Output of a DFT surrogate for materials that may not exist (not simulated directly):

Crystal  Space group  Method  Distance to the next valence band [eV]
Na₃AlFe₃AgF₁₆  No. 7  ML-r²SCAN  0.008
K₂NaScSb₂  No. 72  ML-r²SCAN+rVV10  0.452